According to ML-r²SCAN+rVV10 with HSE06 band edges, Cr(110) on BaWO4(001) (scheelite structure) has a Φ_Bn of 1.50 eV.

According to ML-r²SCAN+rVV10 with HSE06 band edges, a Ni (001) coating on NaCl (110) has a Φ_Bn of 2.27 eV.

At the ML-r²SCAN+rVV10 with HSE06 band edges level, a Re (0001) coating on SnO2 (101) shows a Φ_Bn of -0.03 eV.

According to ML-r²SCAN+rVV10 with HSE06 band edges, a Ru (0001) coating on Ti-terminated CaTiO3 (010) has a Φ_Bn of 0.59 eV.